# Approximate values from a learned model for known or invented materials (not calculations)

- 1L α-In$_{2}$Se$_{3}$ (octahedral indium down)/titanium ditelluride interface: ML-r²SCAN+rVV10 with HSE06 band edges (remark: this method failed a lab check) electron barrier -0.12 eV
- NbCrN on InAs(110): ML-r²SCAN interface energy 0.47 J/m²
- titanium dioxide (112) (I4$_{1}$/amd)/BaAgSb(0001) heterointerface: ML-r²SCAN+rVV10 with HSE06 band edges valence offset (film less substrate) -3.62 eV
- GaSb/Al0.875Ga0.125Sb on AlSb(110): ML-HSE06 + spin-orbit coupling (remark: this method failed a lab check) electron barrier from the first layer into the second 0.60 eV
- La12Ni3Ir4Rh2 in P-31m: ML-r²SCAN energy of formation -0.58 eV/atom
- Cr$_{4}$Hf$_{9}$B in P6$_{3}$/mmc, No. 194: ML-r²SCAN plasma frequency 1.37 eV
- YInP$_{2}$O$_{8}$ in I$\bar{4}$m2, No. 119: ML-r²SCAN+rVV10 mean electron mass 0.49 m_e
- PbAgInMgI$_{6}$ in P2$_{1}$/c, No. 14, (111) surface: ML-r²SCAN+rVV10 surface energy 0.22 J/m2